Predictions of a model fitted to DFT for real and hypothetical materials (not first-principles results):

According to ML-r2SCAN+rVV10 with HSE06 band edges, a lanthanum-on-rubidium substitution in RbNaTe (space group P4/nmm, #129) (remark: further charges may be stable) has a charge-state transition level (+1/0) referenced to the VBM of 2.78 eV.
At the ML-r2SCAN+rVV10 with HSE06 band edges level, a manganese-on-magnesium substitution in MgZnSe2 (space group Pmn21, #31) (remark: further charges may be stable) shows a charge-state transition level (+1/0) referenced to the VBM of 0.15 eV.